Machine-learning estimates, not calculations

Task: estimate the ML-predicted HSE06 result for Sr on the In sublattice paired with the Fe interstitial at nearest-neighbour distance in bixbyite In2O3 [Ia-3] (remark: shallow levels aren't counted).
Answer: E(+1/0) − E_VBM 2.3 eV

Task: estimate the ML-predicted HSE06 result for a V_O vacancy next to a Na atom at an interstitial site in monoclinic ZrO2 [P21/c].
Answer: binding energy (positive if they attract) (Fermi level at mid-gap) -0.09 eV

Q: What does surrogate HSE06 give for the F_O-Sc_Al pair in θ-Al2O3?
A: The binding energy of the pair in charge state -1 is 0.96 eV.

Task: estimate the surrogate r2SCAN result for the +1 state of interstitial I in BN [F-43m] (zinc-blende).
Answer: migration enthalpy 3.08 eV

Q: What does ML-predicted r2SCAN give for vacancy-mediated phosphorus diffusion in TiO2 [I41/amd] (anatase, on O's site, paired with a vacancy of O, charge +1)?
A: The migration energy is 2.03 eV.

Q: What does ML-HSE06 give for Pd atom at an interstitial site carrying total charge +3 in HfO2 [P21/c] (monoclinic)?
A: The activation energy for migration is 3.54 eV.

Q: What does ML-HSE06 give for Be occupying one Si site next to an extra K atom between lattice sites in 4H-SiC [P63mc] (remark: shallow levels aren't counted)?
A: The 0/-1 level, VBM-referenced is 0.61 eV.

Task: estimate the ML-HSE06 result for the B_Ga-Mn_Ga pair in zinc-blende GaAs (remark: shallow levels aren't counted).
Answer: CBM-referenced depth of ε(+1/0) 1.25 eV

Q: What does ML-estimated HSE06 give for a complex of antimony in place of one zirconium atom and an O_i interstitial in HfZrO4 [Pc] (an ordered alloy) (remark: shallow levels aren't counted)?
A: The transition level above valence band (-1/-3) is 4.02 eV.

Q: What does estimated HSE06 give for a nearest-neighbor pair of a Na atom at an interstitial site and a S atom occupying a N site in wurtzite GaN?
A: The binding energy for all-neutral constituents is -0.42 eV.

Task: estimate the ML-estimated HSE06 result for Co interstitial with charge -1 in ZnTe [F-43m] (zinc-blende).
Answer: hopping barrier for long-range diffusion 0.6 eV

Q: What does ML-HSE06 give for Sr occupying one Si site paired with Mg on the Si sublattice at nearest-neighbour distance in β-Si3N4?
A: The binding energy of the -3 complex is -0.38 eV.